Estimated by a model fitted to DFT

{"formula": "rhombohedral BaSiF6 (10-10) with a tetragonal WSi2 (001) overlayer", "xc": "surrogate r²SCAN+rVV10", "remark": "this method failed a lab check: work of separation", "separation work [J/m²]": 0.37}
{"formula": "monoclinic TaON (100) with a cubic Gd2Ti2O7 (100) overlayer", "xc": "surrogate r²SCAN+rVV10", "separation work [J/m²]": 1.71}
{"formula": "rhombohedral RbSmO2 (10-14) with an orthorhombic Pt3Ge2 (100) overlayer", "xc": "surrogate r²SCAN+rVV10", "remark": "this method failed a lab check: work of separation", "separation work [J/m²]": 1.37}
{"formula": "cubic ZnSe (111)B with a cubic PbF2 (111) overlayer", "xc": "surrogate r²SCAN+rVV10", "separation work [J/m²]": 0.54}
{"formula": "P63/mmc NiAs(10-11) on F-43m ZrCoBi(100)", "xc": "surrogate r²SCAN+rVV10", "remark": "this method failed a lab check: work of separation", "separation work [J/m²]": 2.41}
{"formula": "hexagonal Pt2Ge (10-11) with a monoclinic Ta2Se3 (10-1) overlayer", "xc": "surrogate r²SCAN+rVV10", "separation work [J/m²]": 1.17}
{"formula": "rhombohedral KLaO2 (0001) with a cubic TmIn3 (110) overlayer", "xc": "surrogate r²SCAN+rVV10", "remark": "this method failed a lab check: work of separation", "separation work [J/m²]": 0.45}
{"formula": "Fdd2 Ag2O3(010) on Cc Cu2GeS3(010)", "xc": "surrogate r²SCAN+rVV10", "separation work [J/m²]": 2.67}
{"formula": "TaN (11-20) [P-6m2] with a tetragonal HfSiS (001) overlayer", "xc": "surrogate r²SCAN+rVV10", "separation work [J/m²]": 1.63}
{"formula": "Pm-3m LiTl(100) on Fd-3m PrMg2(100)", "xc": "surrogate r²SCAN+rVV10", "separation work [J/m²]": 1.65}
{"formula": "cubic Ti2C (111) with a hexagonal Pt2B (10-10) overlayer", "xc": "surrogate r²SCAN+rVV10", "separation work [J/m²]": 5.62}
{"formula": "rhombohedral CuCrO2 (1-102) with a cubic CoSi (100) overlayer", "xc": "surrogate r²SCAN+rVV10", "remark": "this method failed a lab check: work of separation", "separation work [J/m²]": 1.91}